Output of a DFT surrogate (not calculations)

At the ML-r2SCAN+rVV10 level, the (100) face of Mg$_5$TeSe$_2$S$_2$ (C2) shows an IP of 6.20 eV.